Estimates for ideal, clean interfaces

| Crystal | Theory | Remark | Work of separation [J/m²] |
|---|---|---|---|
| Fm-3m TaN(100) on P3121 IrGe4(10-10) | surrogate r2SCAN+rVV10 | - | 1.92 |
| film of Ta$_2$C(0001) on NdSb(100) | surrogate r2SCAN+rVV10 | - | 2.46 |
| film of YAg(110) on ZrGe(001) | surrogate r2SCAN+rVV10 | - | 2.17 |
| film of ScPt$_3$(100) on LaPt$_2$(111) | surrogate r2SCAN+rVV10 | - | 3.77 |
| film of Re(10-10) on LuS(100) | surrogate r2SCAN+rVV10 | - | 2.46 |
| film of Zn(0001) on Co$_2$MnGe(110) | surrogate r2SCAN+rVV10 | - | 2.55 |
| film of SrMg(100) on TiAl$_3$(001) | surrogate r2SCAN+rVV10 | - | 2.03 |
| film of Th(111) on HfTe$_2$(0001) | surrogate r2SCAN+rVV10 | - | 1.3 |
| film of TaO$_2$(101) on Al(111) | surrogate r2SCAN+rVV10 | - | 1.95 |
| Fm-3m YP(100) on Pm-3m PdCu3(100) | surrogate r2SCAN+rVV10 | - | 2.22 |
| YAlO$_3$(100) (orthorhombic perovskite type) with a Zr(0001) overlayer | surrogate r2SCAN+rVV10 | this method failed a lab check: a work of adhesion's change between two substrates | 2.27 |
| P-6m2 LiPd(10-10) on P4/nmm CaHI(001) | surrogate r2SCAN+rVV10 | this method failed a lab check: work of separation | 0.7 |